Estimates, from a fitted model

It is well established that the ML-estimated static relative permittivity of Cu0.61Cd0.39F2 is 5.6.
It is well established that the ML-estimated static relative permittivity of C2Cl20MoSe2 is 4.57.